# A fitted model's guesses (not first-principles results)

Within ML-r2SCAN+U, orthorhombic Co2AlLi5Cl14 (Immm, no. 71) is found to have an effective mass of holes of 3.3 mₑ. Si0.125Ge0.875/Ge on Si0.75Ge0.25(001) was studied in ML-HSE06 + spin-orbit coupling (remark: this method failed a lab check), where its Ev(first layer) - Ev(second layer) equals -0.14 eV. Y2Ni3RhGa4 (P-4m2) was studied in ML-DFT-r2SCAN, where its shear modulus of elasticity equals 38.2 GPa. Within ML-DFT-r2SCAN, amorphous SiO2/HfO2 with an oxide layer of 50% Ba and 50% Ho, at 10.9×10¹⁴ cations/cm² (remark: a learned potential made the glass; this method failed a lab check; the HfO2 is largely crystalline) is found to have a threshold voltage shift of -0.921 V.